* Cu4 Sn3 Zr2 (C2/m): ML-r²SCAN electronic DOS g(E$_F$) 0.338 per eV per atom
* Ca2AlTaO6 (P21/c): ML-DD-r2SCANH with spin-orbit coupling difference between the lowest direct and fundamental band gaps (E$_{dir}$ − E$_g$) in DD-r2SCANH 0.024 eV
* Ga3 In1 O14 Th1 Zr3 (I-42m): ML-r2SCAN shifted to the HSE06 gap static refractive index n(0) 2.07
* Fe4 La15 Zn1 (I-42d): ML-r²SCAN ρλ along the worst axis 48.0 ×10⁻¹⁶ Ω m²